compound  symmetry  theory  remark  estimated band gap [eV]
ZrTi7Zn7Bi14O44  P-4m2, no. 115  ML-DFT-r2SCAN  -  2.42
La4Cu3Os  P-3m1, no. 164  ML-DFT-r2SCAN  -  0.00
Sc4ZrIn2  P-1, no. 2  ML-DFT-r2SCAN  -  0.00
Ca3IrIn  Fmmm, no. 69  ML-DFT-r2SCAN  -  0.00
PdYSe2  R-3m  ML-DFT-r2SCAN  -  0.00
Zr4BeB7  P6/mmm, no. 191  ML-optB86b-vdW  -  0.00
Lu3RuSn2  Pnma  ML-DFT-PBEsol  -  0.00
Sm4Re3Al5  C222_1, no. 20  ML-DFT-r2SCAN  4f levels left out  0.00